formula & space group & method & remark & result \\
\hline
orthorhombic Ho₃Gd₅O₁₂ & I2₁2₁2₁ & ML-DFT-r2SCAN & 4f moments left out & magnetisation 0.231 T \\
orthorhombic barium indate (Ba₂In₂O₅) & Pmm2 & ML-DFT-r2SCAN & - & volume 16.9 Å³ per atom \\